Estimated by a model fitted to DFT

ZrO2 [P21/c], Fe_Zr–V_Zr complex [0], monoclinic
functional: surrogate HSE06
energy barrier for diffusion (excluding formation): 2.96 eV

GaSb, S interstitial in charge state -2, zinc-blende
functional: surrogate r2SCAN
migration barrier: 1.16 eV

Y2O3, As_O-V_O pair in charge state +1, bixbyite
functional: estimated HSE06
energy barrier for diffusion (excluding formation): 2.22 eV

HfO2, interstitial C atoms in the 0 charge state, polar orthorhombic
functional: ML-r2SCAN
rate-limiting migration barrier: 1.33 eV

Si [Fd-3m], interstitial N in the 0 charge state, diamond-cubic
functional: estimated r2SCAN
rate-limiting migration barrier: 1.04 eV

β-Si3N4, Hf on interstitial sites in charge state +1
functional: surrogate r2SCAN
migration barrier: 1.26 eV

fluorite CaF2, mobile interstitial La, q = +3
functional: ML-HSE06
migration enthalpy: 3 eV

TaC, Ga_Ta bound to a nearest-neighbour Ta vacancy, rock-salt
functional: ML-r2SCAN
migration energy: 4.72 eV